Machine-learning estimates, not calculations

crystal & space group & case & method & result \\
\hline
diamond cubic Si & - & boron substitutional next to a gallium substitutional & surrogate HSE06 & E$_{bind}$ ((B$_{\mathrm{Si}}$–Ga$_{\mathrm{Si}}$)$^{-}$ from B$_{\mathrm{Si}}^{-}$ + Ga$_{\mathrm{Si}}^{-}$ + h⁺, energy released on pairing) -0.02 eV \\
rhombohedral LaAlO$_3$ & R-3c, rhombohedral & interstitial copper atom next to an interstitial nitrogen atom & ML-estimated HSE06 & E$_{bind}$ ((Cu$_{\mathrm{i}}$–N$_{\mathrm{i}}$)$^{2-}$ from Cu$_{\mathrm{i}}^{-}$ + N$_{\mathrm{i}}^{-}$, energy released on pairing) 0.56 eV \\
alpha-Al$_2$O$_3$ & - & silver substitutional on aluminum next to an interstitial sodium atom & surrogate HSE06 & E$_{bind}$ (Fermi energy at the conduction band edge, energy released on pairing) 0.5 eV \\
zinc-blende SiGe & F-43m, cubic & palladium substitutional on silicon next to an interstitial cobalt atom, ordered alloy structure & ML-estimated HSE06 & E$_{bind}$ ((Pd$_{\mathrm{Si}}$–Co$_{\mathrm{i}}$)$^{-}$ from Pd$_{\mathrm{Si}}^{2-}$ + Co$_{\mathrm{i}}^{+}$, energy released on pairing) 1.01 eV \\
sinoite (Si$_2$N$_2$O) & - & calcium substitutional on silicon next to an yttrium substitutional on silicon & surrogate HSE06 & E$_{bind}$ ((Ca$_{\mathrm{Si}}$–Y$_{\mathrm{Si}}$)$^{2-}$ from Ca$_{\mathrm{Si}}^{-}$ + Y$_{\mathrm{Si}}^{-}$, energy released on pairing) 0.05 eV \\
monoclinic HfO$_2$ & P2$_1$/c, monoclinic & carbon substitutional on oxygen next to an interstitial chromium atom & estimated HSE06 & E$_{bind}$ ((C$_{\mathrm{O}}$–Cr$_{\mathrm{i}}$)$^{6+}$ from C$_{\mathrm{O}}^{4+}$ + Cr$_{\mathrm{i}}^{2+}$, energy released on pairing) -0.76 eV \\
beta-Ga2O3 & C2/m & La on Ga's site next to interstitial Co & ML-predicted HSE06 & E$_{bind}$ (neutral defects, energy released on pairing) 0.04 eV \\
cubic In$_2$O$_3$ & - & lithium substitutional on indium next to an interstitial chromium atom & ML-estimated HSE06 & E$_{bind}$ ((Li$_{\mathrm{In}}$–Cr$_{\mathrm{i}}$)$^{2+}$ from Li$_{\mathrm{In}}^{-}$ + Cr$_{\mathrm{i}}^{3+}$, energy released on pairing) 3.28 eV \\
h-BN & P63/mmc & C on B's site next to Mg on B's site & estimated HSE06 & E$_{bind}$ ((C$_{\mathrm{B}}$–Mg$_{\mathrm{B}}$)$^{+}$ from C$_{\mathrm{B}}^{+}$ + Mg$_{\mathrm{B}}^{0}$, energy released on pairing) 1.13 eV \\
alpha-quartz SiO$_2$ & P3$_2$21, trigonal & copper substitutional on silicon next to a zinc substitutional on silicon & estimated HSE06 & E$_{bind}$ (Fermi energy at the valence band edge, energy released on pairing) 1.23 eV \\
monoclinic ZrO$_2$ & - & indium substitutional on zirconium next to a phosphorus substitutional on oxygen & estimated HSE06 & E$_{bind}$ ((In$_{\mathrm{Zr}}$–P$_{\mathrm{O}}$)$^{2+}$ from In$_{\mathrm{Zr}}^{-}$ + P$_{\mathrm{O}}^{3+}$, energy released on pairing) 1.44 eV \\
B1 MgO & - & interstitial carbon atom next to an interstitial chromium atom & ML-HSE06 & E$_{bind}$ ((C$_{\mathrm{i}}$–Cr$_{\mathrm{i}}$)$^{2-}$ from C$_{\mathrm{i}}^{2-}$ + Cr$_{\mathrm{i}}^{0}$, energy released on pairing) 1.29 eV \\
4H-SiC & - & chlorine substitutional on carbon next to an interstitial beryllium atom & ML-predicted HSE06 & E$_{bind}$ (neutral defects, energy released on pairing) 1.28 eV \\
2H-AlN & - & tellurium substitutional on nitrogen next to the aluminum vacancy & estimated HSE06 & E$_{bind}$ ((Te$_{\mathrm{N}}$–V$_{\mathrm{Al}}$)$^{+}$ from Te$_{\mathrm{N}}^{+}$ + V$_{\mathrm{Al}}^{0}$, energy released on pairing) 4.94 eV \\
2H-WSe2 & P63/mmc & Hf on W's site next to interstitial H & estimated HSE06 & E$_{bind}$ (Fermi energy at the conduction band edge, energy released on pairing) 0.84 eV \\
rutile TiO2 & P42/mnm & N on O's site next to S on O's site & ML-predicted HSE06 & E$_{bind}$ ((N$_{\mathrm{O}}$–S$_{\mathrm{O}}$)$^{-}$ from N$_{\mathrm{O}}^{-}$ + S$_{\mathrm{O}}^{0}$, energy released on pairing) -0.01 eV \\
cubic Y$_2$O$_3$ & Ia-3, cubic & potassium substitutional on yttrium next to an interstitial chlorine atom & surrogate HSE06 & E$_{bind}$ (neutral defects, energy released on pairing) 2.12 eV \\
wurtzite GaN & P6$_3$mc, hexagonal & iodine substitutional on nitrogen next to a niobium substitutional on gallium & ML-estimated HSE06 & E$_{bind}$ (Fermi energy at the valence band edge, energy released on pairing) -1.46 eV \\
diamond-cubic Ge & Fd-3m & Br on Ge's site next to Zr on Ge's site & ML-estimated HSE06 & E$_{bind}$ ((Br$_{\mathrm{Ge}}$–Zr$_{\mathrm{Ge}}$)$^{0}$ from Br$_{\mathrm{Ge}}^{0}$ + Zr$_{\mathrm{Ge}}^{0}$, energy released on pairing) 0.91 eV \\
InGaZnO4 & P2/m & As on Ga's site next to Ge on In's site, an ordered alloy & ML-estimated HSE06 & E$_{bind}$ (Fermi energy at the conduction band edge, energy released on pairing) 0.04 eV \\
tetragonal GeO$_2$ & - & beryllium substitutional on germanium next to a nitrogen substitutional on oxygen & estimated HSE06 & E$_{bind}$ ((Be$_{\mathrm{Ge}}$–N$_{\mathrm{O}}$)$^{+}$ from Be$_{\mathrm{Ge}}^{+}$ + N$_{\mathrm{O}}^{0}$, energy released on pairing) 2.63 eV \\
zinc-blende GaAs & F-43m & Te on As's site next to interstitial N & ML-estimated HSE06 & E$_{bind}$ (neutral defects, energy released on pairing) 1.22 eV \\
cubic CaF$_2$ & - & lutetium substitutional on calcium next to a scandium substitutional on calcium & estimated HSE06 & E$_{bind}$ (Fermi energy at mid-gap, energy released on pairing) -0.29 eV \\
2H-MoS$_2$ & - & calcium substitutional on molybdenum next to a phosphorus substitutional on sulfur & ML-predicted HSE06 & E$_{bind}$ ((Ca$_{\mathrm{Mo}}$–P$_{\mathrm{S}}$)$^{+}$ from Ca$_{\mathrm{Mo}}^{0}$ + P$_{\mathrm{S}}^{-}$ + 2 h⁺, energy released on pairing) 1.24 eV \\